Compound; Symmetry; Case; Method; Scalar surface stress ½ Tr f (positive if tensile) [N/m]
scandium vanadate (ScVO₄); Cmcm; (010) surface plane; ML-r2SCAN+U; -0.6